Surrogate-model predictions

estimated DFT (r2SCAN) gives Mnᵢ diffusion in wurtzite aluminum nitride in P6₃mc (neutral charge state) a migration barrier of 1.27 eV.

surrogate DFT (r2SCAN) predicts that diffusion of the Cl_N-V_N complex in hexagonal boron nitride in P6₃/mmc (1+ charge state) has a migration barrier of 5.76 eV.

ML-estimated DFT (r2SCAN) predicts that diffusion of the Co_N-V_N complex in rock-salt titanium nitride in Fm-3m has a migration barrier of 3.55 eV.

ML-predicted DFT (r2SCAN) gives Sb migration by the interstitial mechanism in Y3Al5O12 in Ia-3d (garnet, charge +3) a migration barrier of 1.36 eV.

ML-hybrid DFT (HSE06) predicts that vanadium migration by the interstitial mechanism in CdTe in F-43m (zinc-blende, charge +1) has a migration barrier of 0.81 eV.

ML-estimated DFT (r2SCAN) predicts that Asᵢ diffusion in bixbyite yttria in Ia-3 (5+ charge state) has a migration barrier of 2.19 eV.

ML-predicted DFT (r2SCAN) gives diffusion of the Pt_Si-V_Si complex in diamond-cubic silicon in Fd-3m (2+ charge state) a migration barrier of 1.53 eV.

ML-hybrid DFT (HSE06) gives K migration by the interstitial mechanism in InP in F-43m (zinc-blende, charge +1) a migration barrier of 1.19 eV.